# Estimates from a network trained on simulations (not simulated directly)

According to ML-r2SCAN with HSE06 band edges, an As-for-Si substitution (As_Si) in benitoite-type BaSi₄O₉ (under the most favorable growth conditions for the defect) (remark: further charges may be stable) has a formation energy with Fermi level at valence band top (charge +1) of -1.56 eV.

According to ML-r2SCAN with HSE06 band edges, Y on Ca's site in CaAgYTe3 (space group P21/m) (in the growth that favours it most) (remark: further charges may be stable) has a formation energy with Fermi level at valence band top (charge +1) of -0.42 eV.

At the ML-r2SCAN with HSE06 band edges level, Co on Mg's site in Mg5CdO6 (space group C2/m) (in the growth that favours it most) (remark: further charges may be stable) shows a formation energy with Fermi level at valence band top (charge +1) of -1.62 eV.

At the ML-r2SCAN with HSE06 band edges level, a Li-for-Zn substitution (Li_Zn) in Cd₃ZnO₄ (space group Pmn2₁, orthorhombic) (under the most favorable growth conditions for the defect) (remark: further charges may be stable) shows a formation energy with Fermi level at valence band top (charge +1) of 1.73 eV.

According to ML-r2SCAN+rVV10 with HSE06 band edges, F on Te's site in Ba2Y4Tl2Te11 (space group I222) (in the growth that favours it most) (remark: further charges may be stable) has a formation energy with Fermi level at valence band top (charge +1) of 0.75 eV.

According to ML-r2SCAN with HSE06 band edges, antisite Ge on the Ga sublattice (Ge_Ga) in SrGa₂Ge₂O₈ (space group C2/c, monoclinic) (under the most favorable growth conditions for the defect) (remark: further charges may be stable) has a formation energy with Fermi level at valence band top (charge +1) of -3.27 eV.

At the ML-r2SCAN with HSE06 band edges level, Cr on Cu's site in Cu3PSe3S (space group Cm) (in the growth that favours it most) (remark: further charges may be stable) shows a formation energy with Fermi level at valence band top (charge +1) of 1.47 eV.

According to ML-r2SCAN with HSE06 band edges, a Ti-for-Ta substitution (Ti_Ta) in Ca₄Ta₂O₉ (space group P2₁/c, monoclinic) (under the most favorable growth conditions for the defect) (remark: further charges may be stable) has a formation energy with Fermi level at valence band top (charge +1) of 0.28 eV.

At the ML-r2SCAN with HSE06 band edges level, a missing Zr atom (v_Zr) in Ca₇Zr(BO₃)₆ (space group R3̄, rhombohedral) (under the most favorable growth conditions for the defect) (remark: further charges may be stable) shows a formation energy with Fermi level at valence band top (charge +1) of 5.46 eV.

At the ML-r2SCAN+rVV10 with HSE06 band edges level, an In-for-Cd substitution (In_Cd) in Ag₂CdGeTe₂Se₂ (space group C2, monoclinic) (under the most favorable growth conditions for the defect) (remark: further charges may be stable) shows a formation energy with Fermi level at valence band top (charge +1) of -0.08 eV.

According to ML-r2SCAN with HSE06 band edges, Zn on Ag's site in Ag2ZnSiSe4 (space group Pmn21) (in the growth that favours it most) (remark: further charges may be stable) has a formation energy with Fermi level at valence band top (charge +1) of -0.22 eV.

At the ML-r2SCAN+rVV10 with HSE06 band edges level, a Fe-for-Ga substitution (Fe_Ga) in GaAlAs₂ (space group I4̄2d, tetragonal) (under the most favorable growth conditions for the defect) (remark: further charges may be stable) shows a formation energy with Fermi level at valence band top (charge +1) of 1.33 eV.

At the ML-r2SCAN+rVV10 with HSE06 band edges level, an In-for-Cd substitution (In_Cd) in BeCd₃S₄ (space group P4̄3m, cubic) (under the most favorable growth conditions for the defect) (remark: further charges may be stable) shows a formation energy with Fermi level at valence band top (charge +1) of -1.80 eV.

At the ML-r2SCAN with HSE06 band edges level, a F-for-O substitution (F_O) in Ga₃AlO₆ (space group P1̄, triclinic) (under the most favorable growth conditions for the defect) (remark: further charges may be stable) shows a formation energy with Fermi level at valence band top (charge +1) of -2.78 eV.

According to ML-r2SCAN with HSE06 band edges, a Sc-for-Zn substitution (Sc_Zn) in Zn₂MoO₄(TeO₃) (space group P2₁, monoclinic) (under the most favorable growth conditions for the defect) (remark: further charges may be stable) has a formation energy with Fermi level at valence band top (charge +1) of -2.10 eV.

According to ML-r2SCAN with HSE06 band edges, antisite Sc on the Mg sublattice (Sc_Mg) in La₂Mg₃Sc₄Si₉O₃₀ (space group P1̄, triclinic) (under the most favorable growth conditions for the defect) (remark: further charges may be stable) has a formation energy with Fermi level at valence band top (charge +1) of -4.26 eV.

At the ML-r2SCAN with HSE06 band edges level, an interstitial H atom (Hᵢ) in Ba₈In₈O₁₉ (space group Cm, monoclinic) (under the most favorable growth conditions for the defect) (remark: further charges may be stable) shows a formation energy with Fermi level at valence band top (charge +1) of -1.15 eV.

At the ML-r2SCAN with HSE06 band edges level, antisite N on the S sublattice (N_S) in Fe₁₁S₁₅N (space group P1, triclinic) (under the most favorable growth conditions for the defect) (remark: further charges may be stable) shows a formation energy with Fermi level at valence band top (charge +1) of 2.46 eV.

At the ML-r2SCAN with HSE06 band edges level, a Zr-for-Sc substitution (Zr_Sc) in Ba₂ScTaO₆ (space group Fm3̄m, cubic) (under the most favorable growth conditions for the defect) (remark: further charges may be stable) shows a formation energy with Fermi level at valence band top (charge +1) of -4.05 eV.

According to ML-r2SCAN with HSE06 band edges, a missing Zn atom (v_Zn) in Zn₂OS (space group P4̄m2, tetragonal) (under the most favorable growth conditions for the defect) (remark: further charges may be stable) has a formation energy with Fermi level at valence band top (charge +1) of 2.88 eV.

At the ML-r2SCAN+rVV10 with HSE06 band edges level, a F-for-S substitution (F_S) in Ag₂AlBS₄ (space group I4̄, tetragonal) (under the most favorable growth conditions for the defect) (remark: further charges may be stable) shows a formation energy with Fermi level at valence band top (charge +1) of 0.43 eV.

According to ML-r2SCAN with HSE06 band edges, a Mg self-interstitial (Mgᵢ) in Mg₂HfO₄ (space group C2/m, monoclinic) (under the most favorable growth conditions for the defect) (remark: further charges may be stable) has a formation energy with Fermi level at valence band top (charge +1) of -2.41 eV.

At the ML-r2SCAN with HSE06 band edges level, Sb on S's site in KTl2S3F15 (space group P-1) (in the growth that favours it most) (remark: further charges may be stable) shows a formation energy with Fermi level at valence band top (charge +1) of -0.62 eV.

At the ML-r2SCAN with HSE06 band edges level, a P-for-Ga substitution (P_Ga) in orthorhombic AgGaS₂ (under the most favorable growth conditions for the defect) (remark: further charges may be stable) shows a formation energy with Fermi level at valence band top (charge +1) of 0.38 eV.

According to ML-r2SCAN with HSE06 band edges, a Te self-interstitial (Teᵢ) in CaZnOTe (space group P6₃mc, hexagonal) (under the most favorable growth conditions for the defect) (remark: further charges may be stable) has a formation energy with Fermi level at valence band top (charge +1) of 3.06 eV.

At the ML-r2SCAN with HSE06 band edges level, a Mg-for-Al substitution (Mg_Al) in InAlP₂ (space group I4̄2d, tetragonal) (under the most favorable growth conditions for the defect) (remark: further charges may be stable) shows a formation energy with Fermi level at valence band top (charge +1) of 1.95 eV.

At the ML-r2SCAN+rVV10 with HSE06 band edges level, an interstitial H atom (Hᵢ) in BiI₃ (space group P3̄1m, trigonal) (under the most favorable growth conditions for the defect) (remark: further charges may be stable) shows a formation energy with Fermi level at valence band top (charge +1) of 0.30 eV.

At the ML-r2SCAN with HSE06 band edges level, a P-for-O substitution (P_O) in ScInO₃ (space group R3̄, rhombohedral) (under the most favorable growth conditions for the defect) (remark: further charges may be stable) shows a formation energy with Fermi level at valence band top (charge +1) of 2.22 eV.

At the ML-r2SCAN+rVV10 with HSE06 band edges level, a Cr-for-Cu substitution (Cr_Cu) in Cu₂HgSiTe₃S (space group Cm, monoclinic) (under the most favorable growth conditions for the defect) (remark: further charges may be stable) shows a formation energy with Fermi level at valence band top (charge +1) of 1.38 eV.

According to ML-r2SCAN with HSE06 band edges, an interstitial H atom (Hᵢ) in Ge₇CN₈ (space group Cm, monoclinic) (under the most favorable growth conditions for the defect) (remark: further charges may be stable) has a formation energy with Fermi level at valence band top (charge +1) of -0.91 eV.

At the ML-r2SCAN with HSE06 band edges level, an Al-for-Zr substitution (Al_Zr) in Hf₇ZrS₁₆ (space group P1, triclinic) (under the most favorable growth conditions for the defect) (remark: further charges may be stable) shows a formation energy with Fermi level at valence band top (charge +1) of 1.30 eV.

At the ML-r2SCAN with HSE06 band edges level, an interstitial H atom (Hᵢ) in BiRuSe (space group P2₁/c, monoclinic) (under the most favorable growth conditions for the defect) (remark: further charges may be stable) shows a formation energy with Fermi level at valence band top (charge +1) of 0.71 eV.